Rough figures, taken from calculations and perturbed at random

| compound | space group | case | functional | trap level E_t − E_v (0/-) [eV] |
|---|---|---|---|---|
| HfO2 | Pca21 | Y on Hf's site next to a vacancy of O | approximate HSE06 | 4.49 |